Learned estimates of DFT results.

| compound | theory | remark | hole barrier from the first layer into the second [eV] |
|---|---|---|---|
| SrZrO3/YScO3 heterostructure, coherently strained to (001)-oriented SrTiO3 | an ML model of a dielectric-dependent hybrid+SOC | this method failed a lab check | -0.53 |